Rough figures, taken from calculations and perturbed at random.

In the case of a complex of substitutional aluminum on the gallium site and substitutional lithium on the zinc site (AlGa–LiZn) in ZnGaInO₄ (P2/m, No. 10, ordered alloy phase), the transition level above valence band (+1/0) from approximate DFT-HSE06 is about 0.27 eV.
The transition level above valence band (-3/-4) for Ga on Si's site next to a vacancy of Si in 4H-SiC (P63mc) (remark: Ga_Si–v_Si(-4) may not be converged; Ga_Si–v_Si can rearrange into a lower defect), according to approximate DFT-r2SCAN, is about 2.7 eV.
Entry for a complex of substitutional magnesium on the copper site and a missing oxygen atom (MgCu–VO) in cuprite Cu₂O (remark: Mg_Cu–v_O(+1) has rearranged away from the named sites; Mg_Cu–v_O(0) has rearranged away from the named sites): approximate DFT-r2SCAN transition level above valence band (+1/0) = 0.76 eV.
Approximate DFT-r2SCAN puts the transition level above valence band (+3/+2) for substitutional tungsten on the indium site (WIn) in ZnGaInO₄ (P2/m, No. 10, ordered alloy phase) (remark: W_In(+3) may not be converged) at 0.8 eV.
